Estimates from a network trained on simulations for known or invented materials

ML-r²SCAN run on SrAg₁₀In₂ in R3̄m, No. 166 finished: interband ε2 (1.5 eV) = 18.5
ML-r²SCAN+rVV10 run on TiSi(110) covered by Fe(110) (remark: this method failed a lab check) finished: work of adhesion (at most twice the metal's surface energy) = 3.56 J/m²